Machine-learning estimates, not calculations

| compound | system | theory | remark | result |
|---|---|---|---|---|
| m-hafnium(IV) oxide | C–In defect pair (CHf–InHf) | estimated HSE06 | shallow levels aren't counted | trap level Et − Ev (0/−) 1.16 eV |
| aluminium nitride | O–Re defect pair (ON–ReAl) | ML-predicted HSE06 | shallow levels aren't counted | trap level Et − Ev (−/2−) 5.36 eV |